Estimates, from a fitted model

For each compound: ML-estimated band-gap energy [electron volts]; ML-estimated energy of formation [eV/atom]; ML-estimated shear modulus [gigapascals]; ML-estimated modulus of elasticity [GPa]; ML-estimated Debye temperature [K]
SbP₂N₃SBr₁₀ = 2.32 -0.26 5.2 14 127
Y₂HgSe₄ = 1.30 -1.58 20.1 53 186
LiTmO3 = 4.35 -2.72 59 150 419
SnCl0.1I3.9 = 2.28 -0.39 4.76 12 96.9
Cd₀.₆Fe₀.₄S = 1.79 -0.67 19.6 54 236
Fe₀.₇₅Co₀.₂₅AgS₂ = 0.69 -0.39 18.1 49 233
InSb₂Se₄Cl (space group #12) = 1.36 -0.47 14.6 36 177
Rb₂SrSe₂(H₂O)₂ = 3.52 -1.37 10.0 25 194
CdAg₂Sn₀.₉₉Ge₀.₀₁S₄ = 1.83 -0.43 15.3 42 205
K₃EuGdV₃O₁₂ = 2.58 -2.85 28.8 75 344
Cs₂AgIn₀.₄₇Sb₀.₅₃Cl₆ = 2.86 -1.55 10.2 26 171
Ce₂Fe₂O₇ = 1.91 -2.82 75 200 467
K₂Li₂TiS₄ = 2.92 -1.53 10.9 28 262
SiTlSe2 = 1.81 -0.48 9.8 25 138
SnNCl = 2.51 -0.50 27.9 70 260
CdAgBiTe₃ = 0.40 -0.25 14.0 37 145
Tl2Te0.95Se0.05Br6 (space group P4/mnc) = 2.04 -0.63 8.0 21 120
CoS₁.₂₆₃₅Te₀.₀₆₆₅ = 0.44 -0.51 52 130 417
MnSi₀.₈₅Ge₀.₁₅N₂ = 3.39 -0.94 91 230 663
AgTm₂SbTe₂ = 0.56 -1.05 26.2 67 192
Bi₈Te₇O₅ = 0.29 -0.63 21.7 56 161
AlEu4Se3H2 = 1.51 -1.55 29.6 73 234
In₃As₂.₅₁Sb₀.₄₉ = 0.24 -0.26 27.3 67 237
K2CeP2O7 = 3.12 -2.94 27.0 69 384